film of LiBr(110) on rhombohedral GeTe(11-20); ML-r2SCAN+rVV10 with HSE06 band edges; valence band offset ΔE_v (positive if lower in the substrate) -2.63 eV
Al2O3(0001) (corundum type) covered by In(101); ML-r2SCAN+rVV10 with HSE06 band edges; E_c − E_F at the interface 4.85 eV
Sr3Pt2Si (Cmcm); ML-HSE06; estimated energy band gap 0.00 eV
1L-α-In2Se3 (tetrahedral In down) contacted by Pd(100); ML-r2SCAN+rVV10 with HSE06 band edges (remark: this method failed a lab check); E_c − E_F at the interface 0.42 eV
Ga0.3125Al0.6875Sb/In0.5Al0.5As0.5625Sb0.4375 interface grown on In0.375Ga0.625As(001); ML-HSE06 + SOC (remark: this method failed a lab check); valence band offset ΔE_v (positive if lower in the second layer) 0.32 eV
glassy Hf24.5Si3.6Ti3.3Ta1.7O66.9; ML-r2SCAN with HSE06's shift (remark: a learned potential made the glass; this method failed a lab check); estimated optical band gap (Tauc) 4.44 eV
HfInS5Sc (Cm), neutral vacancy on the hafnium sublattice (VHf), Hf-rich; ML-r2SCAN+rVV10; defect formation enthalpy ΔH_f 8.34 eV
glassy P16Si13.6B1.2O69.1; ML-r2SCAN+rVV10 (remark: a learned potential made the glass); Young's modulus 56 GPa
amorphous Ge29Si20Te41S10; ML-r2SCAN+D3 (remark: a learned potential made the glass); formation energy per atom (ΔE_f) 0.01 eV/atom
Pd2Si contact on diamond(001); ML-r2SCAN with HSE06 band edges (remark: this method failed a lab check); E_c − E_F at the interface 4.54 eV
YSi(010)/YF3(101) interface; ML-r2SCAN+rVV10 (remark: this method failed a lab check); work of separation 0.86 J m-2
CaZn5 (P6/mmm), (10-10) surface; an ML model of the study of adsorption in HSE06+D4 (starting from r2SCAN+rVV10's structures); energy change on sulfur adsorption using the HSE06 hybrid functional with Grimme's D4 dispersion -2.63 eV
Ge2O7V2(20-1) surface (C2/m); ML-r²SCAN; E_vac − E_VBM 5.67 eV
AsMn3O8 (P63mc); ML-r2SCAN+U; E_f -1.66 eV/atom
HgRh3 (P63/mmc); ML-r²SCAN; modulus of elasticity in shear 51 GPa
melt-quenched amorphous iron-cobalt-boron (62 at.% Fe, 6 at.% Co and 32 at.% B); ML-r²SCAN (remark: a learned potential made the glass); material density 7.20 g/cm^3
film of BaSb2O6(11-20) on Sr4P2O(001); ML-r2SCAN+rVV10 with HSE06 band edges; valence band offset ΔE_v (positive if lower in the substrate) -3.54 eV
Ga3V8(001) surface (C2/m); ML-r²SCAN; work function φ 4.29 eV
CaHo2O6Ti(111) surface (P21/c); ML-r²SCAN (remark: 4f levels left out); E_vac − E_VBM 6.08 eV
cesium tetrathioarsenate (Cs3AsS4) (Pnma); ML-r2SCAN+rVV10 (remark: without LO-TO splitting); highest phonon wavenumber at q = 0 (without LO–TO splitting) 424 1/cm
film of Na2Se(111) on OsAs2(010); ML-r2SCAN+rVV10 with HSE06 band edges; valence band offset ΔE_v (positive if lower in the substrate) -0.06 eV
KNi2O4 (P212121); ML-r2SCAN+U; bulk modulus K 78 GPa
Hf7Rh3 (P63mc), neutral vacancy on the rhodium sublattice (VRh), Rh-rich; ML-r²SCAN; defect formation enthalpy ΔH_f 3.18 eV
C2CaO6Sr (Pmc21), chlorine incorporated on the oxygen sublattice (ClO); ML-HSE06 (remark: further charges may be stable); charge-state transition level (0/-) referenced to the VBM 3.85 eV